calcium(111) on yttrium hexaboride (111) (calcium hexaboride structure) was studied in ML-r2SCAN+rVV10 (remark: this method failed a lab check), where its ideal work of separation (W_sep) equals 1.67 J m-2.

Within ML-r2SCAN+rVV10, iridium(001) on C-terminated Ti3AlC(001) (antiperovskite structure) (remark: this method failed a lab check) is found to have an ideal work of separation (W_sep) of 5.40 J m-2.